Ba3La4O9 (space group R3), interstitial Zn
functional: an ML model of the study of a defect (r2SCAN, against HSE06's band edges)
remark: further charges may be stable
formation energy of the defect with the Fermi level at mid-gap, under growth conditions that favour it: 0.3 eV

Ca3MgRu4O12 (space group P4/mmm, tetragonal)
functional: ML-DFT-HSE06
estimated energy band gap: 0.0 eV

Ti2Ir2BiAs (space group Pm, monoclinic), tin on the arsenic site
functional: ML-DFT-HSE06
remark: further charges may be stable
(0/-1) charge transition level above the VBM: 0.0 eV

Fm-3m ScS (100)/P21/m V2O5 (001) interface
functional: ML-r2SCAN+rVV10 with HSE06 band edges
remark: this method failed a lab check
electron Schottky barrier: 0.2 eV

Ni2In3/BAs (001) Schottky junction
functional: ML-r2SCAN with HSE06 band edges
remark: this method failed a lab check
electron Schottky barrier: 1.4 eV

P42/mnm IrO2 (101)/I4/mmm Pr2O2Te (101) interface
functional: ML-r2SCAN+rVV10 with HSE06 band edges
remark: this method failed a lab check; 4f levels left out
electron Schottky barrier: 2.0 eV

magnesium chloride diammoniate (Mg(NH3)2Cl2) (space group P1, triclinic)
functional: ML-DFT-HSE06
high-frequency relative permittivity: 2.5

Ca4CdO5 (space group I4/m), (301) surface
functional: an ML model of the study of adsorption in HSE06 (starting from r2SCAN's structures)
H adsorption energy (HSE06): 0.4 eV

Bi3Mn on amorphous HfO2
functional: ML-DFT-r2SCAN
remark: a learned potential made the glass
unrelaxed W_sep: 0.2 J m-2

Sr2HfO4 (space group P21/c, monoclinic), (1 1 1) facet
functional: ML-DFT-r2SCAN
surface energy per unit area: 0.9 J m-2

TiAl (101) in contact with Si-terminated W5Si3-structured W5Si3 (110)
functional: ML-r2SCAN+rVV10
remark: this method failed a lab check
W_sep: 3.5 J m-2

BaAs (space group P-62m)
functional: ML-r2SCAN and r2SCAN+rVV10
static k value: 13

monolayer PtSe2 on Tl(0001)
functional: ML-r2SCAN+rVV10
unrelaxed work of adhesion: 0.6 J m-2

Nb3BO (space group R-3), (21-34) surface
functional: ML-DFT-r2SCAN
surface energy per unit area: 2.3 J m-2

Im-3m Na (100)/F-43m YNiBi (110) interface
functional: ML-r2SCAN+rVV10 with HSE06 band edges
remark: this method failed a lab check
electron Schottky barrier: 0.2 eV

Ra3SrCa2W2O12 (space group P3m1, trigonal)
functional: ML-DFT-r2SCAN
high-frequency relative permittivity: 4.2